Compound & Space group & Theory & Result \\
\hline
Ag2PbPuBr8 & P-1 & ML-r2SCAN+rVV10 shifted to the HSE06 gap & 589 nm refractive index 2.01 \\
trigonal praseodymium molybdenum sulfide PrMo$_{6}$S$_{8}$ & No. 156 & ML-r2SCAN & √⟨v_F²⟩ 1.57 ×10⁵ m/s \\
Sc11Zn9Ag4 & Cmmm & ML-r2SCAN & cohesive energy (E$_{coh}$) 3.17 eV per atom \\
Fe(LaF4)2 & C2/m & ML-r2SCAN+U+rVV10 & Curie–Weiss temperature -4 K \\